Estimates for ideal, clean interfaces

{"formula": "Cmcm ZrSi(010)/Fm-3m Al(111) interface", "xc": "estimated r²SCAN+rVV10", "work of separation [J/m²]": 2.14}
{"formula": "P42/mnm MoO2(100)/Pnma Ni2Si(001) interface", "xc": "estimated r²SCAN+rVV10", "work of separation [J/m²]": 1.71}
{"formula": "Fm-3m Rh(110)/Fm-3m LaSe(100) interface", "xc": "estimated r²SCAN+rVV10", "work of separation [J/m²]": 2.9}
{"formula": "P4/mmm PdHg(111)/Cmcm NiB(010) interface", "xc": "estimated r²SCAN+rVV10", "work of separation [J/m²]": 2.62}
{"formula": "Pm-3m VIr3(111)/I4/mcm Mo5Si3(101) interface", "xc": "estimated r²SCAN+rVV10", "work of separation [J/m²]": 5.07}
{"formula": "I4/mmm VNi3(112)/Pnma BaCu2Se2(101) interface", "xc": "estimated r²SCAN+rVV10", "remark": "this method failed a lab check: work of separation", "work of separation [J/m²]": 2.24}
{"formula": "Cmcm CaTi2O4(021)/Fm-3m TaC(100) interface", "xc": "estimated r²SCAN+rVV10", "work of separation [J/m²]": 2.56}
{"formula": "P63/mmc Co(0001)/P4/mmm MnPd(101) interface", "xc": "estimated r²SCAN+rVV10", "work of separation [J/m²]": 3.5}
{"formula": "I4/m Hf5Te4(100) on P-3m1 Sb2Te(0001)", "xc": "estimated r²SCAN+rVV10", "work of separation [J/m²]": 0.4}
{"formula": "I-4 Zr3Te(110)/P-4m2 Ga2AsP(112) [zincblende (110)] interface", "xc": "estimated r²SCAN+rVV10", "remark": "this method failed a lab check: work of separation", "work of separation [J/m²]": 3.38}
{"formula": "P42/nmc Nb4O5(201)/P63/mmc La(0001) interface", "xc": "estimated r²SCAN+rVV10", "work of separation [J/m²]": 2.18}
{"formula": "Fm-3m Al(111)/I4/mcm Ta2B(101) interface", "xc": "estimated r²SCAN+rVV10", "work of separation [J/m²]": 3.85}